Estimates for ideal, clean interfaces

{"compound": "I4₁/amd YSi₂ (001)/Aem2 Bi₂TeO₅ (100)", "method": "ML-estimated r2SCAN+rVV10", "remark": "this method failed a lab check: work of separation", "interface separation energy [J m-2]": 0.8}
{"compound": "BaO-terminated cubic perovskite-type BaSnO₃ (001) with an Al (001) overlayer", "method": "ML-estimated r2SCAN+rVV10", "remark": "this method failed a lab check: a work of adhesion's change between two substrates", "work of interfacial separation per unit area [J m-2]": 1.1}
{"compound": "Pa3̄ PdAs₂ (110)/Pm3̄m SrZrO₃ (110)", "method": "ML-estimated r2SCAN+rVV10", "remark": "this method failed a lab check: work of separation", "interface separation energy [J m-2]": 1.2}
{"compound": "Fd-3m LuIr2(110) on R-3 MgPdF6(01-12)", "method": "ML-estimated r2SCAN+rVV10", "remark": "this method failed a lab check: work of separation", "interface separation energy [J m-2]": 5.5}